# Surrogate-model predictions for materials that may not exist (not calculations)

[ML-r2SCAN+rVV10] Te4H6CuO5 [Pmn21]: estimated ∂E_g/∂(ln V) = 1.03 eV
[ML-DFT-r2SCAN] AgGd3F10 [Fm-3m]: estimated ∂E_g/∂(ln V) = 0.23 eV
[ML-DFT-r2SCAN] cubic Sc4C5 [No. 195]: estimated ∂E_g/∂(ln V) = 1.14 eV
[ML-r2SCAN+U] monoclinic SrLa2MnO6 [No. 14]: estimated ∂E_g/∂(ln V) = -4.42 eV
[ML-r2SCAN+U] monoclinic Ag2AlFeF7 [No. 15]: estimated ∂E_g/∂(ln V) = 0.12 eV
[ML-DFT-r2SCAN] rhombohedral Be2SeS [No. 160]: estimated ∂E_g/∂(ln V) = 2.13 eV
[ML-r2SCAN+rVV10] monoclinic NaH5Se3Cl4O6 [No. 15]: estimated ∂E_g/∂(ln V) = 0.87 eV
[ML-r2SCAN+rVV10] Al2GeOCl6 [P21/c]: estimated ∂E_g/∂(ln V) = 0.72 eV